Crystal	Method	Interfacial energy [J/m²]
MgEr/Si(100) Schottky junction, with Ga segregated at the interface	ML-r2SCAN meta-GGA	-0.62
PtTe/diamond(111) Schottky junction	ML-r2SCAN meta-GGA	3.54
Ni<sub>5</sub>Ga<sub>3</sub>/diamond(100) Schottky junction	ML-r2SCAN meta-GGA	3.86
NiSi<sub>2</sub>/β-Ga<sub>2</sub>O<sub>3</sub>(100) Schottky junction	ML-r2SCAN meta-GGA	0.50
Hf5Si3 on Si(110), with segregated Au	ML-r2SCAN meta-GGA	0.78
RhO<sub>2</sub>/4H-SiC(0001) Schottky junction	ML-r2SCAN meta-GGA	-4.72
NbGe2 on InAlP2(001)	ML-r2SCAN meta-GGA	1.04
Ir/AlGaAs<sub>2</sub>(001) Schottky junction	ML-r2SCAN meta-GGA	0.85
Nb<sub>3</sub>Sb/InGaAs<sub>2</sub>(110) Schottky junction	ML-r2SCAN meta-GGA	0.76
ZrGe<sub>2</sub>/AlN(000-1) Schottky junction	ML-r2SCAN meta-GGA	1.79
NbNi3 on ZnSe(110)	ML-r2SCAN meta-GGA	1.28
Ta2Si on SiGe(110)	ML-r2SCAN meta-GGA	1.43